Q: What does ML-r²SCAN give for the (100) surface of Bi3AsTe6 (Pm)?
A: The ionization energy is 5.09 eV.

Q: What does ML-r²SCAN give for Nb₂YO₅N (P1̄, triclinic)?
A: The electron band mass is 2.45 m₀.

Task: estimate the ML-r2SCAN+rVV10 result for VS₂/monolayer MoSSe (S side down).
Answer: ideal work of separation (unrelaxed) 0.34 J m-2

Task: estimate the ML-HSE result for the (201̄) AgSrSeF surface (P2₁/m, monoclinic) (from the bulk band edges).
Answer: ionization energy 4.99 eV

Q: What does ML-r2SCAN+U+rVV10 give for MnTl₄Cl₆ (P4/mnc, tetragonal)?
A: The effective mass of a hole (m*h) is 1.43 m₀.

Task: estimate the ML-r²SCAN result for ZrO₂ covered by Mo₃Ta (remark: a learned potential made the glass).
Answer: work of separation W_sep without relaxation 3.10 J m-2

Q: What does ML-r²SCAN give for ZrTiAs2 (P4/mmm)?
A: The formation energy from the elements is -1.11 eV atom⁻¹.

Q: What does ML-r2SCAN+rVV10 give for the (101̄) ReTa₂CsTe₃ surface (P2₁/m, monoclinic)?
A: The surface formation energy is 0.24 J m-2.

Q: What does ML-r²SCAN give for Ga₃Pt₄AgLa₂ (Pmm2, orthorhombic)?
A: The shear modulus is 22.6 GPa.

Q: What does ML-r²SCAN give for the (150) V₃Tl₄La₃Te₆O₉ surface (Cmce, orthorhombic)?
A: The surface formation energy is 0.32 J m-2.

Q: What does an ML model of a learned potential give for As-Te-Se glass (26 at.% Te and 19 at.% Se, balance As)?
A: The density ρ is 4.85 g/cc.

Task: estimate the ML-r2SCAN+U result for Ag₃Fe₂Mg₂₄Li₃O₃₂ (P1̄, triclinic).
Answer: bulk modulus B 149 GPa